Machine-learning estimates, not calculations

ZrSi2(001) covered by RuAl(100) by ML-r²SCAN+rVV10 → work of separation per unit area 6.14 J/m^2
Ni3Sn4(001) covered by Nb(111) by ML-r²SCAN+rVV10 → work of separation per unit area 3.13 J/m^2
ScS(100) covered by Ti(10-10) by ML-r²SCAN+rVV10 → work of separation per unit area 2.2 J/m^2
I-42d CuInS2(101) on R-3m NaErS2(0001) by ML-r²SCAN+rVV10 → work of separation per unit area 0.37 J/m^2
NbB(111) covered by Pd4S(110) by ML-r²SCAN+rVV10 → work of separation per unit area 4.72 J/m^2
MgO(110) covered by Sc(0001) by ML-r²SCAN+rVV10 (remark: this method failed a lab check: a work of adhesion's change between two substrates) → interface separation energy 2.44 J/m^2
I4/mmm Y2BiO2(001) on R32 Ni3S2(10-11) by ML-r²SCAN+rVV10 → work of separation per unit area 2.46 J/m^2
DyCl3(001) covered by HgCdO2(100) by ML-r²SCAN+rVV10 → work of separation per unit area 0.33 J/m^2
Fm-3m Pt(111) on P212121 ZnO2H2(010) by ML-r²SCAN+rVV10 (remark: this method failed a lab check: work of separation) → work of separation per unit area 1.48 J/m^2
PdSi(011) covered by fcc Co(110) by ML-r²SCAN+rVV10 → work of separation per unit area 3.57 J/m^2
Fm-3m Cu(111) on Pm-3m K3OI(100) by ML-r²SCAN+rVV10 (remark: this method failed a lab check: work of separation) → work of separation per unit area 1.02 J/m^2
P-6m2 ZrTe(10-10) on R-3m Bi2Te3(0001) by ML-r²SCAN+rVV10 (remark: this method failed a lab check: work of separation) → work of separation per unit area 0.31 J/m^2
LaTaO4(100) covered by AlInP2(112) [zincblende (110)] by ML-r²SCAN+rVV10 → work of separation per unit area 1.19 J/m^2
NbTe4(111) covered by Pd(111) by ML-r²SCAN+rVV10 → work of separation per unit area 2.14 J/m^2
Pd3Sn(110) covered by TiO(201) by ML-r²SCAN+rVV10 → work of separation per unit area 3.01 J/m^2
AlSb(110) covered by Gd3NbO7(100) by ML-r²SCAN+rVV10 → work of separation per unit area 1.59 J/m^2